ML estimates for real and hypothetical materials (not calculations):

Task: estimate the ML-r2SCAN result for Rb3Ce5Ag2Hg5O15 in Cm.
Answer: estimated bandgap energy 0.87 eV

Q: What does ML-r2SCAN+rVV10 give for non-crystalline Al-Hf-Nb-O (cation ratio Al:Hf:Nb = 73:16:11) (remark: a learned potential made the glass)?
A: The formation energy per atom is -3.27 eV/atom.